Machine-learning estimates, not calculations

Sc2O3, Sb on interstitial sites with charge +5, bixbyite by ML-HSE06 -> rate-limiting migration barrier 2.42 eV
MoS2 (P63/mmc), Re migration by the interstitial mechanism, bulk 2H, charge +2 by ML-predicted r2SCAN -> diffusion barrier 1.24 eV
LaAlO3 (R-3c), migration of interstitial Pd, rhombohedral, charge +1 by estimated r2SCAN -> hopping barrier for long-range diffusion 1.77 eV
TiO2 (I41/amd), migration of interstitial germanium, anatase, charge +2 by ML-estimated r2SCAN -> migration barrier 0.99 eV
TiN (Fm-3m), vacancy-mediated Zr diffusion, rock-salt, on N's site, paired with a vacancy of N by ML-r2SCAN -> migration barrier 4.26 eV
SiGe, ordered as zinc blende (the real alloy is random), diffusing Fe interstitials, q = +3 by estimated r2SCAN -> diffusion barrier 0.86 eV
GaSb (F-43m), W migration by the vacancy mechanism, zinc-blende, on Ga's site, paired with a vacancy of Ga, charge +1 by ML-predicted HSE06 -> energy barrier for diffusion (excluding formation) 1.98 eV
zinc-blende AlAs, interstitial Ca in the +2 charge state by ML-predicted HSE06 -> kinetic barrier to long-range diffusion 1.54 eV
wurtzite ZnO, La on the Zn site paired with a Zn vacancy in charge state -1 by ML-estimated r2SCAN -> migration enthalpy 1.64 eV
HfO2 (Pca21), titanium migration by the interstitial mechanism, polar orthorhombic, charge 0 by ML-r2SCAN -> kinetic barrier to long-range diffusion 2.27 eV
zinc-blende ZnTe, Mn interstitial [+1] by estimated HSE06 -> migration energy 0.49 eV
MgO (Fm-3m), interstitial Co atom [+2], rock-salt by ML-r2SCAN -> migration energy 0.56 eV
AlN (P63mc), Cr(i) with charge +2, wurtzite by ML-estimated HSE06 -> migration enthalpy 2.4 eV
SiC (P63mc), As on C moving with a neighbouring V_C carrying total charge +2, 4H by ML-HSE06 -> activation energy for migration 4.65 eV
SnO2, interstitially diffusing Fe, q = +1, rutile by estimated r2SCAN -> migration barrier 0.36 eV
Co (P63/mmc), Co-site H with an adjacent Co vacancy, hcp by ML-estimated r2SCAN -> migration energy 0.6 eV